crystal, method, remark, mass density (ρ) [g/cc]
"amorphous silicon scandium niobium oxynitride (Sc/(Si+Sc+Nb) = 0.41, Nb/(Si+Sc+Nb) = 0.08, N/(N+O) = 0.55)", ML-r²SCAN+rVV10, a learned potential made the glass, 3.48
"amorphous zirconium tellurium oxynitride (Te/(Zr+Te) = 0.28, N/(N+O) = 0.43)", ML-r²SCAN+rVV10, a learned potential made the glass, 5.55
amorphous S0.84Se0.16, ML-r²SCAN+rVV10, a learned potential made the glass, 2.37
amorphous Fe0.46Co0.35B0.19, ML-DFT (r2SCAN), a learned potential made the glass, 7.78
amorphous Ta90Cu10 oxide, ML-r²SCAN+rVV10, a learned potential made the glass, 7.48
amorphous Ge27Sb37Te36, ML-r²SCAN+rVV10, a learned potential made the glass, 5.78
amorphous Co0.38Ni0.36Ga0.26, ML-DFT (r2SCAN), a learned potential made the glass, 8.71
amorphous Ga16Zn3Te81, ML-r²SCAN+rVV10, a learned potential made the glass, 5.53
"amorphous tantalum silicon oxynitride (Si/(Ta+Si) = 0.37, N/(N+O) = 0.35)", ML-r²SCAN+rVV10, a learned potential made the glass, 6.67
amorphous Zr35Ti28N22Mg15 oxide, ML-r²SCAN+rVV10, a learned potential made the glass, 4.49
amorphous Sn56Zr23Hf16In5 oxide, ML-r²SCAN+rVV10, a learned potential made the glass, 6.78
amorphous Sb37Se35As28, ML-r²SCAN+rVV10, a learned potential made the glass, 5.31
amorphous Si48Mo46Zr6 oxide, ML-r²SCAN+rVV10, a learned potential made the glass, 3.54
amorphous Si53Ti47 oxide, ML-r²SCAN+rVV10, a learned potential made the glass, 2.81
amorphous Si62Cu35P3 oxide, ML-r²SCAN+rVV10, a learned potential made the glass, 2.94
amorphous Zr0.79Li0.21O1.68, ML-r²SCAN+rVV10, a learned potential made the glass, 5.11
amorphous B82Si18 oxide, ML-r²SCAN+rVV10, a learned potential made the glass, 2.05
amorphous Zr0.69Y0.31, ML-DFT (r2SCAN), a learned potential made the glass, 5.76
amorphous As0.48Se0.39Te0.13, ML-r²SCAN+rVV10, a learned potential made the glass, 4.68
amorphous Hf0.38Al0.21Ba0.2Sr0.21O1.48, ML-r²SCAN+rVV10, a learned potential made the glass, 6.17
amorphous Te0.49Ge0.34S0.17, ML-r²SCAN+rVV10, a learned potential made the glass, 4.87
amorphous Hf66Lu21Ni13 oxide, ML-r²SCAN+rVV10, a learned potential made the glass, 9.22
amorphous Ca0.58Ti0.42O1.42, ML-r²SCAN+rVV10, a learned potential made the glass, 3.35
amorphous Hf81Sr19 oxynitride with 17% N, ML-r²SCAN+rVV10, a learned potential made the glass, 8.55
amorphous Te0.62Sn0.28Ga0.1, ML-r²SCAN+rVV10, a learned potential made the glass, 5.77
amorphous Zn0.46Sn0.3Al0.24O1.42, ML-r²SCAN+rVV10, a learned potential made the glass, 5.45
amorphous Ti0.45Zn0.38Nb0.17O1.7, ML-r²SCAN+rVV10, a learned potential made the glass, 4.66
amorphous Te0.8As0.16Se0.04, ML-r²SCAN+rVV10, a learned potential made the glass, 5.57
amorphous Si58Al25Zr9Y8 oxynitride with 12% N, ML-r²SCAN+rVV10, a learned potential made the glass, 3.09
amorphous Zr0.74Pb0.26O1.74, ML-r²SCAN+rVV10, a learned potential made the glass, 6.23
amorphous Ni75N15B10, ML-DFT (r2SCAN), a learned potential made the glass, 7.99
amorphous Si63Al19B18 oxide, ML-r²SCAN+rVV10, a learned potential made the glass, 2.22